# Machine-learning estimates for real and hypothetical materials

Task: estimate the ML-r2SCAN+rVV10 shifted to the HSE06 gap result for RbZn2NpCl8 in R-3.
Answer: energy at which direct absorption first reaches 10 per micrometre 6.0 eV

Task: estimate the ML-r2SCAN+rVV10 shifted to the HSE06 gap result for Y4H12AgNS5 in Cc.
Answer: energy at which direct absorption first reaches 10 per micrometre 3.8 eV